Machine-learning estimates, not calculations

* R-3c RhF3(0001) on R-3c AlF3(0001): ML-predicted r²SCAN+rVV10 work of separation 0.75 J m-2
* P63/mmc Ti(0001) on Fd-3m ZrW2(110): ML-predicted r²SCAN+rVV10 work of separation 5.01 J m-2
* orthorhombic ZrPtGe (101) on top of rhombohedral RbDyO2 (10-14): ML-predicted r²SCAN+rVV10 (remark: this method failed a lab check: work of separation) work of separation 1.35 J m-2
* orthorhombic CuSe2 (001) on top of hexagonal Re (0001): ML-predicted r²SCAN+rVV10 work of separation 3.17 J m-2
* Pm-3m PdCu3(100) on Cmmm Nb5B6(010): ML-predicted r²SCAN+rVV10 work of separation 3.99 J m-2
* hexagonal Pm (0001) on top of hexagonal MoC (10-11): ML-predicted r²SCAN+rVV10 work of separation 3.24 J m-2
* tetragonal ZnSb2O6 (101) on top of orthorhombic Ba2In2O5 (100): ML-predicted r²SCAN+rVV10 work of separation 2.24 J m-2
* Pm-3m ScAl3(100) on Im-3m Ir3Ge7(100): ML-predicted r²SCAN+rVV10 work of separation 2.61 J m-2
* cubic Ta (110) on top of hexagonal NbAu2 (10-10): ML-predicted r²SCAN+rVV10 work of separation 5.06 J m-2
* cubic PtIn2 (111) on top of trigonal CaMg2N2 (0001): ML-predicted r²SCAN+rVV10 (remark: this method failed a lab check: work of separation) work of separation 1.05 J m-2
* cubic LaPt2 (100) on top of cubic ZnAl2O4 (100): ML-predicted r²SCAN+rVV10 (remark: this method failed a lab check: work of separation) work of separation 3.08 J m-2
* orthorhombic CrB (111) on top of rhombohedral RbTbSe2 (10-11): ML-predicted r²SCAN+rVV10 (remark: this method failed a lab check: work of separation) work of separation 0.85 J m-2
* TaN-terminated Ta2N (11−21) covered by Fe (110): ML-predicted r²SCAN+rVV10 (remark: this method has passed no lab check, and failed one on pairs that react) work of separation 4.19 J m-2
* trigonal HfS2 (0001) on top of monoclinic ZnV2O6 (001): ML-predicted r²SCAN+rVV10 work of separation 0.25 J m-2
* cubic HfC (100) on top of hexagonal YbSi2 (10-11): ML-predicted r²SCAN+rVV10 work of separation 1.62 J m-2
* Pnma SrHfO3(001) on P42/mnm SnO2(100): ML-predicted r²SCAN+rVV10 work of separation 2.43 J m-2
* trigonal Ni2In3 (01-11) on top of cubic Cu (111): ML-predicted r²SCAN+rVV10 work of separation 2.39 J m-2
* P6/mmm ThNi2(0001) on Fm-3m SrO(100): ML-predicted r²SCAN+rVV10 (remark: this method failed a lab check: work of separation) work of separation 1.28 J m-2
* cubic NaBr (110) on top of orthorhombic LaLuO3 (100): ML-predicted r²SCAN+rVV10 work of separation 0.95 J m-2
* cubic ThRh3 (110) on top of cubic ZnRh2O4 (110): ML-predicted r²SCAN+rVV10 (remark: this method failed a lab check: work of separation) work of separation 4.16 J m-2
* hexagonal AlTi4N3 (0001) on top of cubic NdCd (100): ML-predicted r²SCAN+rVV10 work of separation 2.96 J m-2
* hexagonal Ti3SiC2 (0001) on top of cubic K (100): ML-predicted r²SCAN+rVV10 work of separation 1.35 J m-2
* cubic LiTl (110) on top of tetragonal Ta2B (001): ML-predicted r²SCAN+rVV10 work of separation 2.31 J m-2
* orthorhombic Nb2C (100) on top of hexagonal AlTi4N3 (0001): ML-predicted r²SCAN+rVV10 work of separation 3.62 J m-2
* rhombohedral NaInS2 (10-11) on top of hexagonal WSe2 (0001): ML-predicted r²SCAN+rVV10 work of separation 0.28 J m-2
* cubic NbRh3 (111) on top of cubic HfO2 (111): ML-predicted r²SCAN+rVV10 (remark: this method failed a lab check: work of separation) work of separation 1.63 J m-2
* orthorhombic HfSi (210) on top of orthorhombic HfSi2 (010): ML-predicted r²SCAN+rVV10 work of separation 3.25 J m-2
* cubic CdTe (110) on top of cubic TmNiSb (110): ML-predicted r²SCAN+rVV10 work of separation 1.57 J m-2
* cubic ScS (100) on top of rhombohedral KYS2 (10-14): ML-predicted r²SCAN+rVV10 (remark: this method failed a lab check: work of separation) work of separation 0.47 J m-2
* Fm-3m TiC(100) on I4/mcm Zr2Ni(101): ML-predicted r²SCAN+rVV10 work of separation 2.8 J m-2
* orthorhombic ZrSi (111) on top of cubic ThGe (100): ML-predicted r²SCAN+rVV10 work of separation 2.06 J m-2
* LaInO3 (001) covered by AgMg (110): ML-predicted r²SCAN+rVV10 (remark: this method failed a lab check: a work of adhesion's change between two substrates) work of separation 1.76 J m-2